Estimated by a model fitted to DFT

α-quartz SiO2 in P3221, S on O's site next to interstitial C
functional: ML-estimated HSE06
pair binding energy (p-type limit, E_F = E_v, energy cost of separating the pair): -0.34 eV

molybdenite (molybdenum disulphide) in No. 194, Sc-La pair (Sc(Mo)–La(Mo))
functional: surrogate HSE06
pair binding energy (La(Mo)⁻ + Sc(Mo)²⁻ → (La(Mo)-Sc(Mo))³⁻, energy cost of separating the pair): -0.67 eV

diamond-cubic Ge in Fd-3m, C on Ge's site next to interstitial C
functional: ML-HSE06
pair binding energy (C(Ge)⁰ + C(i)⁻ → (C(Ge)-C(i))⁻, energy cost of separating the pair): 1.43 eV

α-SnO in P4/nmm, Nb on Sn's site next to Si on Sn's site
functional: surrogate HSE06
pair binding energy (Nb(Sn)⁺ + Si(Sn)⁰ → (Nb(Sn)-Si(Sn))⁺, energy cost of separating the pair): 0.06 eV

monoclinic gallium(III) oxide, Li-Zr pair (Li(i)–Zr(Ga))
functional: surrogate HSE06
pair binding energy (Fermi level at the host's own trapped hole's level, energy cost of separating the pair): -0.39 eV

monoclinic hafnia, vacancy-Be pair (V(Hf)–Be(Hf))
functional: ML-estimated HSE06
pair binding energy (Be(Hf)²⁻ + V(Hf)²⁻ → (Be(Hf)-V(Hf))⁴⁻, energy cost of separating the pair): 0.6 eV

BN (boron nitride) in No. 216, K-Se pair (K(i)–Se(N))
functional: ML-HSE06
pair binding energy (p-type limit, E_F = E_v, energy cost of separating the pair): -0.85 eV

monoclinic ZrO2 in P21/c, Ga on Zr's site next to a vacancy of Zr
functional: estimated HSE06
pair binding energy (Ga(Zr)⁻ + V(Zr)⁰ → (Ga(Zr)-V(Zr))⁻, energy cost of separating the pair): 0.65 eV

cuprite (copper(I) oxide), Ti-Sn pair (Ti(Cu)–Sn(Cu))
functional: ML-predicted HSE06
pair binding energy (Sn(Cu)⁰ + Ti(Cu)⁰ → (Sn(Cu)-Ti(Cu))⁰, energy cost of separating the pair): 0.74 eV

InP (indium(III) phosphide), P-Ga pair (P(In)–Ga(P))
functional: ML-HSE06
pair binding energy (Ga(P)⁰ + P(In)²⁺ → (Ga(P)-P(In))²⁺, energy cost of separating the pair): 1.26 eV

wurtzite beryllia in No. 186, Zr-S pair (Zr(Be)–S(O))
functional: surrogate HSE06
pair binding energy (S(O)⁰ + Zr(Be)⁺ → (S(O)-Zr(Be))⁺, energy cost of separating the pair): 0.74 eV

Si2N2O in Cmc21, C on N's site next to Sr on Si's site
functional: ML-HSE06
pair binding energy (C(N)⁰ + Sr(Si)²⁻ → (C(N)-Sr(Si))²⁻, energy cost of separating the pair): -0.01 eV

Si (silicon), K-C pair (K(i)–C(i))
functional: ML-HSE06
pair binding energy (C(i)⁰ + K(i)⁺ → (C(i)-K(i))⁺, energy cost of separating the pair): 0.73 eV

β-silicon nitride, Lu-Ba pair (Lu(Si)–Ba(Si))
functional: estimated HSE06
pair binding energy (Ba(Si)⁻ + Lu(Si)⁻ → (Ba(Si)-Lu(Si))²⁻, energy cost of separating the pair): 0.24 eV

cubic scandia in No. 206, Sc-Be pair (Sc(i)–Be(i))
functional: ML-predicted HSE06
pair binding energy (Be(i)⁰ + Sc(i)⁻ → (Be(i)-Sc(i))⁻, energy cost of separating the pair): 1.5 eV

C in Fd-3m, B on C's site next to interstitial vanadium (V, which isn't a vacancy)
functional: estimated HSE06
pair binding energy (B(C)⁻ + vanadium(i)⁰ → (B(C)-vanadium(i))⁻, energy cost of separating the pair): 0.39 eV

ZnSe (zinc(II) selenide), Li-As pair (Li(Zn)–As(Zn))
functional: ML-predicted HSE06
pair binding energy (neutral pair from neutral constituents, energy cost of separating the pair): 2.19 eV

CuAu-type In0.5Ga0.5As, Ni-Al pair (Ni(In)–Al(Ga)), an ordered alloy
functional: ML-HSE06
pair binding energy (neutral pair from neutral constituents, energy cost of separating the pair): 0.01 eV

ZnTe (zinc telluride), Ta-Si pair (Ta(Zn)–Si(Zn))
functional: estimated HSE06
pair binding energy (Si(Zn)⁰ + Ta(Zn)⁻ → (Si(Zn)-Ta(Zn))⁻, energy cost of separating the pair): 0.43 eV

ZnO (zinc(II) oxide), Ni-Cr pair (Ni(i)–Cr(i))
functional: ML-predicted HSE06
pair binding energy (E_F = E_v + E_g/2, energy cost of separating the pair): -0.29 eV

anatase titania, S-B pair (S(O)–B(Ti))
functional: ML-estimated HSE06
pair binding energy (B(Ti)⁻ + S(O)⁸⁺ → (B(Ti)-S(O))⁷⁺, energy cost of separating the pair): 2.94 eV

zinc blende ZnS, Ti-Na pair (Ti(Zn)–Na(Zn))
functional: ML-HSE06
pair binding energy (Na(Zn)⁻ + Ti(Zn)⁰ → (Na(Zn)-Ti(Zn))⁻, energy cost of separating the pair): 0.09 eV

zinc-blende SiGe in F-43m, Lu on Si's site next to Zn on Si's site, an ordered alloy
functional: surrogate HSE06
pair binding energy (E_F = E_v + E_g/2, energy cost of separating the pair): -0.13 eV

MgO (magnesia), Cd-Ca pair (Cd(Mg)–Ca(Mg))
functional: estimated HSE06
pair binding energy (Ca(Mg)⁰ + Cd(Mg)⁻ → (Ca(Mg)-Cd(Mg))⁻, energy cost of separating the pair): 0.08 eV

ZrSiO4 in I41/amd, Ga on Si's site next to S on O's site
functional: ML-HSE06
pair binding energy (Ga(Si)⁻ + S(O)⁰ → (Ga(Si)-S(O))⁻, energy cost of separating the pair): 0.32 eV

HfZrO4 in Pc, Ta on Zr's site next to interstitial Li, an ordered alloy
functional: ML-predicted HSE06
pair binding energy (Ta(Zr)³⁻ + Li(i)⁰ → (Ta(Zr)-Li(i))³⁻, energy cost of separating the pair): 0.89 eV

GaN (gallium(III) nitride), O-C pair (O(i)–C(Ga))
functional: ML-estimated HSE06
pair binding energy (C(Ga)⁺ + O(i)⁺ → (C(Ga)-O(i))²⁺, energy cost of separating the pair): 1.3 eV

α-Al2O3 in R-3c, Be on Al's site next to Li on Al's site
functional: estimated HSE06
pair binding energy (Be(Al)⁻ + Li(Al)⁰ → (Be(Al)-Li(Al))⁻, energy cost of separating the pair): 0.8 eV

4H-silicon carbide in No. 186, Ga-Cu pair (Ga(C)–Cu(C))
functional: ML-estimated HSE06
pair binding energy (neutral pair from neutral constituents, energy cost of separating the pair): 1.12 eV

InGaZnO4 (IGZO) in No. 10, Sn-Ba pair (Sn(In)–Ba(Ga)), an ordered alloy
functional: ML-estimated HSE06
pair binding energy (Ba(Ga)⁻ + Sn(In)⁺ → (Ba(Ga)-Sn(In))⁰, energy cost of separating the pair): 0.37 eV

GaAs (gallium(III) arsenide), Be-Hf pair (Be(i)–Hf(Ga))
functional: ML-estimated HSE06
pair binding energy (neutral pair from neutral constituents, energy cost of separating the pair): 0.38 eV

zinc-blende AlAs in F-43m, Ga on Al's site next to interstitial F
functional: ML-estimated HSE06
pair binding energy (neutral pair from neutral constituents, energy cost of separating the pair): 0.03 eV